Surrogate-model predictions

With ML-r2SCAN+rVV10, we obtain for orthorhombic LaRh (010) on cubic Ca (111) a W_sep of 1.12 J m⁻². With ML-r2SCAN+rVV10, we obtain for cubic YPt3 (110) on hexagonal AlB2 (10-11) a W_sep of 4.1 J m⁻². With ML-r2SCAN+rVV10, we obtain for tetragonal Ta5Si3 (211) on cubic V (110) a W_sep of 4.52 J m⁻². Calculations on cubic Rh (110) on tetragonal TaP (001) with ML-r2SCAN+rVV10 yield a W_sep of 5.43 J m⁻². Calculations on orthorhombic YGe (001) on rhombohedral RbNdS2 (0001) with ML-r2SCAN+rVV10 (remark: this method failed a lab check: work of separation) yield a W_sep of 0.24 J m⁻². With ML-r2SCAN+rVV10, we obtain for cubic Pb (111) on tetragonal MoSi2 (110) a W_sep of 1.56 J m⁻². With ML-r2SCAN+rVV10, we obtain for cubic TiRe (111) on cubic Nb3Sn (100) a W_sep of 5.42 J m⁻². With ML-r2SCAN+rVV10, we obtain for cubic NdHg (110) on rhombohedral LaCuO3 (10-14) a W_sep of 4.56 J m⁻². With ML-r2SCAN+rVV10, we obtain for trigonal SiO2 (10-10) on orthorhombic Ge2ON2 (110) a W_sep of 3.31 J m⁻². With ML-r2SCAN+rVV10, we obtain for tetragonal IrO2 (100) on orthorhombic Cu2SnTe3 (010) a W_sep of 1.31 J m⁻². With ML-r2SCAN+rVV10, we obtain for hexagonal Hf2S (10-12) on cubic CoSi2 (111) a W_sep of 3.65 J m⁻². With ML-r2SCAN+rVV10, we obtain for the SrO (001)/Hf (0001) interface (remark: this method failed a lab check: a work of adhesion's change between two substrates) a W_sep of 1.28 J m⁻². With ML-r2SCAN+rVV10, we obtain for cubic LaMg3 (110) on orthorhombic Ti3B4 (001) a W_sep of 2.2 J m⁻². Calculations on the Ta2C (01−11)/Ta (110) interface with ML-r2SCAN+rVV10 (remark: this method has passed no lab check, and failed one on pairs that react) yield a W_sep of 4.5 J m⁻². With ML-r2SCAN+rVV10, we obtain for hexagonal Ti (0001) on cubic V3Si (111) a W_sep of 4.39 J m⁻². Calculations on Fddd TiGe2(010) on Pa-3 PdAs2(111) with ML-r2SCAN+rVV10 yield a W_sep of 2.11 J m⁻².